However they are worded, all statements below give machine-learned estimates of the named method's results, not calculations or measurements. Some random noise has been added.

For the binding energy (positive if they attract) (between neutral defects) of the complex formed by a N interstitial and Cl replacing C in 4H-SiC, surrogate HSE yields about 3.0 eV.
The surrogate HSE functional places the complex binding energy for neutral defects (energy released on pairing) for the Se–Sc complex (Se_{O}–Sc_{i}) in tetragonal SrTiO3 at 0.7 eV.
The surrogate HSE data give the binding energy (neutral defects, positive = bound) for the F(O)-Au(i) complex in A-La2O3 as 3.2 eV.
For reference, the surrogate HSE binding energy (positive if they attract) (between neutral defects) for Mn_Zn–Sb_O in ZnO is about 2.11 eV.
As for a vacancy of Si next to Ca on Zr's site in ZrSiO4 (I41/amd), the pair binding energy (neutral defects, energy cost of separating the pair) with surrogate HSE comes out at about 3.84 eV.
The value we adopt for the surrogate HSE binding energy (positive if they attract) (between neutral defects) of W on Hf's site next to interstitial Zr in monoclinic HfO2 (P21/c) is about 4.28 eV.
With surrogate HSE, the binding energy for neutral pair from neutral constituents (> 0 is attractive) for the sodium-platinum pair (Na_i–Pt_i) in 3C-carborundum (F-43m) is 2.96 eV.
Within the surrogate HSE approximation, the binding energy of the complex (positive if bound) for neutral defects for an interstitial Ag atom next to Sc at the Be position (Ag_i–Sc_Be) in wurtzite beryllium monoxide (P63mc) takes the value 0.37 eV.
Applied to the Si(O)–Br(O) center in wurtzite beryllia (P6₃mc, #186), surrogate HSE gives the complex binding energy (isolated defects minus complex) for neutral pair from neutral constituents as 4.01 eV.
For a system consisting of a Hf substitutional on Al adjacent to a Sr substitutional on Al in θ-aluminum oxide, the surrogate HSE Eb for neutral pair from neutral constituents (positive means attraction) is 5.67 eV.
Next is Ca on Ti's site next to N on O's site in rutile TiO2 (P42/mnm), where surrogate HSE puts the binding energy (positive if they attract) (between neutral defects) at 1.0 eV.
What does surrogate HSE give for the binding energy (positive if they attract) (between neutral defects) of a defect pair of a B atom occupying a Zn lattice site and a F atom occupying a S lattice site in zinc-blende ZnS? about 0.8 eV.
